Approximate values: calculated results with some random noise added.

The approximate r2SCAN (VASP, relaxed) number for the change in electron Schottky barrier height of the selenium impurity in a cavity of the amorphous Ti$_{0.50}$(Si,Ge)0.50 overlayer at its contact with the Si$_{0.5}$Ge$_{0.5}$ substrate (site 1, neighbouring 1 Ti, 3 Ge and 3 Si, sample 19) is 0.0 eV.
When boron incorporated in the film on the silicon site surrounded by 1 nickel and 3 silicon atoms (site 1) in sample 3 of silicon contacted with amorphous Ni$_{0.50}$Si$_{0.50}$ is treated with approximate HSE06 with spin–orbit coupling, the change in electron Schottky barrier height is -0.1 eV.
Applied to the P-doped a-Ti$_{0.33}$(Si,Ge)0.67/Si$_{0.5}$Ge$_{0.5}$ contact stack (sample 3, dopant substituted for Ge at site 5 of the amorphous film, local environment of 3 Ti and 2 Si), approximate HSE06 with spin–orbit coupling gives the change in electron Schottky barrier height as 0.12 eV.
Property: change in electron Schottky barrier height; system: S substituting for Ge in plane 3 (site 8, 2 Ge and 2 Si neighbors) at the a-Ti$_{0.50}$(Si,Ge)0.50/Si$_{0.5}$Ge$_{0.5}$ interface, wide sample 7; approximate r2SCAN (VASP, relaxed) value: about -0.2 eV.
Based on approximate r2SCAN (VASP, relaxed, spin orbit: False), the change in electron Schottky barrier height for substitutional Sb at Ge site 4 (4 Ge nearest neighbors) in layer 2 of the a-Ti$_{0.50}$(Si,Ge)0.50/Si$_{0.5}$Ge$_{0.5}$ interface (sample 15) is estimated at -0.68 eV.
The value we adopt for the approximate r2SCAN (Ansatz, unrelaxed, k points: 3, spin orbit: False) change in electron Schottky barrier height of In_Si in the film at the a-Ti$_{0.50}$Si$_{0.50}$/Si interface (wide sample 6, site 10, coordination: 5 Ti, 3 Si) is 0.09 eV.
Applied to P for Si in plane 2 (site 1, with 4 Si as neighbours) at a contact of amorphous Ni0.50Si0.50 on Si, sample 3, approximate HSE06 (Ansatz, unrelaxed, k points: 2) gives the change in electron Schottky barrier height as -0.7 eV.
